Rough figures, taken from calculations and perturbed at random.

Our approximate HSE06 + spin-orbit coupling estimate of the segregation energy ΔE_seg vs. bulk for the Ga dopant occupying Si site 1 in layer 2 of an amorphous Ti0.50(Si,Ge)0.50 contact to Si0.5Ge0.5 (1 Ge and 3 Si nearest neighbors, sample 13) is about -0.2 eV.
Question: For an amorphous Ti0.50Si0.50 contact on Si (sample 23) with Sb at void site 1 of the film, next to 4 Ti and 5 Si atoms, what is the segregation energy ΔE_seg vs. bulk in approximate HSE06 (Ansatz, unrelaxed, k points: 2, spin orbit: False)? Answer: about 0.03 eV.
The approximate r2SCAN (VASP, relaxed) segregation energy ΔE_seg vs. bulk for B for Si in plane 3 (site 4, with 4 Si as neighbours) at a contact of amorphous Zr0.50Si0.50 on Si, sample 1 is about 0.2 eV.
With approximate r2SCAN (VASP, relaxed), the segregation energy ΔE_seg vs. bulk for the Se impurity occupying Si site 4 in atomic plane 2 of an amorphous Ni0.50(Si,Ge)0.50 contact to Si0.5Ge0.5 (sample 4, neighbouring atoms: 1 Ni, 2 Ge and 2 Si) is -2.15 eV.
The short answer is that the approximate r2SCAN (Ansatz, unrelaxed) segregation energy ΔE_seg vs. bulk for the Ga dopant occupying Si site 2 in layer 3 of an amorphous Ti0.50(Si,Ge)0.50 contact to Si0.5Ge0.5 (2 Ge and 2 Si nearest neighbors, sample 12) is -0.22 eV.
Here the segregation energy ΔE_seg vs. bulk for the Sb_Si defect at film site 5 of Si/a-Ti0.50Si0.50 interface sample 23 (coordination environment: 6 Ti, 2 Si) is given by approximate HSE06 + spin-orbit coupling as -0.31 eV.
Within the approximate HSE06 + spin-orbit coupling approximation, the segregation energy ΔE_seg vs. bulk for a substitutional phosphorus impurity at the amorphous-Zr0.50Si0.50-on-Si contact (sample 2, atomic plane 2, Si site 2, first shell of 1 Zr and 4 Si) takes the value -0.70 eV.
Approximate HSE06 + spin-orbit coupling | P_Si at the a-Ni0.50(Si,Ge)0.50/Si0.5Ge0.5 interface (sample 3, plane 4, site 1, coordinated by 4 Si) | segregation energy ΔE_seg vs. bulk | -0.7 eV
The approximate HSE06 + spin-orbit coupling value of the segregation energy ΔE_seg vs. bulk for substitutional Al on Ge site 3 of plane 4, with 2 Ge and 2 Si nearest neighbors, in sample 1 of an amorphous Ti0.50(Si,Ge)0.50 contact to Si0.5Ge0.5 is -0.5 eV.
Next is In in a void of the film (site 1, with 3 Ti and 6 Si as neighbours) at a contact of amorphous Ti0.50Si0.50 on Si, sample 11, where approximate r2SCAN (VASP, relaxed, spin orbit: False) puts the segregation energy ΔE_seg vs. bulk at -1.5 eV.
Method: approximate r2SCAN (VASP, unrelaxed); property: segregation energy ΔE_seg vs. bulk; structure: Ga for Si in the film (site 1, with 2 Ti and 4 Si as neighbours) at a contact of amorphous Ti0.50Si0.50 on Si, sample 6; value: about -0.7 eV.
Next is P_Si at the a-Ti0.50Si0.50/Si contact (plane 5, site 1, 4 Si neighbours, sample 10), where approximate r2SCAN (VASP, relaxed) puts the segregation energy ΔE_seg vs. bulk at -0.2 eV.
